These calculated values have been blurred a little, so none is exact

approximate HSE06 predicts that Y on Hf's site next to interstitial Li in monoclinic HfO2 has an energy lowering upon pairing, Y_Hf(0) + Li_i(+1) → Y_Hf–Li_i(+1) of 0.43 eV.
approximate HSE06 gives a complex of substitutional Nb on the Ti sublattice and a vacancy on the O site in anatase (TiO2) a E_B (neutral) of -0.72 eV.
approximate HSE06 gives the C_O-La_Zr complex in HfZrO4 (space group Pc) (an ordered alloy) (remark: the host may rearrange around C_O–La_Zr(+5); C_O–La_Zr(+5) may not be converged; the host may rearrange around C_O(+6); C_O(+6) may not be converged) a binding energy (positive if they attract) (C_O(+6) + La_Zr(-1) → C_O–La_Zr(+5)) of 1.54 eV.
approximate HSE06 gives substitutional Mg on the Zn sublattice beside Mg on the Zn site in wurtzite ZnO a reaction energy gain for Mg_Zn(0) + Mg_Zn(0) → Mg_Zn–Mg_Zn(0) of 0.23 eV.
approximate HSE06 predicts that N on O's site next to Si on Al's site in rhombohedral LaAlO3 has a binding energy of the +4 complex of 0.32 eV.
approximate HSE06 predicts that the 1NN complex of Ta at a site normally held by Zr with an interstitial H atom in monoclinic ZrO2 has a pair binding energy (Ta_Zr(+1) + H_i(-1) → Ta_Zr–H_i(0)) of 0.33 eV.
approximate HSE06 predicts that the Pt_Si-Se_Si complex in silicon has a binding energy (positive if they attract) (Fermi level at mid-gap) of 1.07 eV.
approximate HSE06 predicts that F at a site normally held by O in the first coordination shell of the Al-on-Sc substitution in bixbyite Sc2O3 has a pair binding energy (Al_Sc(0) + F_O(0) → Al_Sc–F_O(0)) of 0.06 eV.
approximate HSE06 gives a Sb atom occupying a Ge site next to a Ge vacancy in diamond-cubic Ge (space group Fd-3m) a charge-conserving binding energy for Sb_Ge(+1) + v_Ge(-1) → Sb_Ge–v_Ge(0) of 0.75 eV.
approximate HSE06 predicts that Zn substituting for In as a nearest neighbour of Mg substituting for In in c-In2O3 has a pair binding energy (Mg_In(0) + Zn_In(0) → Mg_In–Zn_In(0)) of 1.78 eV.
approximate HSE06 predicts that a vacancy on the C site next to a V_C vacancy in 3C-SiC has an equilibrium binding energy at the conduction band's bottom of 1.71 eV.
approximate HSE06 predicts that a complex of a vacant Si site and interstitial H in zircon, ZrSiO4 (remark: v_Si can rearrange into a lower defect) has a complex binding energy with E_F at the host's own trapped electron's level of 0.19 eV.
approximate HSE06 predicts that substitutional Li on the Ga sublattice next to a Zn_Ga substitution in β-Ga2O3 (space group C2/m) (remark: the host may rearrange around Li_Ga–Zn_Ga(+1)) has a Fermi-level-dependent binding energy at the host's own trapped hole's level of 0.77 eV.
approximate HSE06 predicts that a complex of a single F interstitial and Ge at a site normally held by Si at nearest-neighbour separation in α-quartz SiO2 (space group P3221) (remark: Ge_Si–F_i can rearrange into a lower defect; F_i can rearrange into a lower defect) has a neutral complex dissociation energy of 0.28 eV.
approximate HSE06 predicts that sulfur on the nitrogen site beside a lithium atom occupying a gallium site in wurtzite GaN (space group P63mc) has a reaction energy gain for Li_Ga(-1) + S_N(+1) → Li_Ga–S_N(0) of 1.64 eV.
approximate HSE06 gives a nearest-neighbor pair of Hf on the Al site and a Ca atom occupying an Al site in sapphire (Al2O3) a complex binding energy for total charge +2 of 0.38 eV.